Estimated by a model fitted to DFT

Fm-3m Au(111) on I4/mmm Pt2Si(101) was studied in estimated r2SCAN+rVV10, where its work of separation equals 2.3 J/m². orthorhombic ScSi(010) on top of antiperovskite Ti3AlC(110) was studied in estimated r2SCAN+rVV10, where its work of separation equals 3.4 J/m². cubic NdSe(100) on top of orthorhombic Ni2Ge(100) was studied in estimated r2SCAN+rVV10, where its work of separation equals 2 J/m². tetragonal Ta2Ni(211) on top of cubic LaB6(111) was studied in estimated r2SCAN+rVV10, where its work of separation equals 3.5 J/m². Within estimated r2SCAN+rVV10, I4/mcm Hf2Si(001) on I4/m Ta4N5(001) is found to have a work of separation of 4 J/m². hexagonal MoTe2(0001) on top of rhombohedral LiCoO2(0001) was studied in estimated r2SCAN+rVV10, where its work of separation equals 0.4 J/m². Within estimated r2SCAN+rVV10, HfO2(010) (Pbca) on top of cubic MnS(100) is found to have a work of separation of 1.8 J/m². tetragonal TiAl3(112) on top of hexagonal Co(0001) was studied in estimated r2SCAN+rVV10, where its work of separation equals 4 J/m².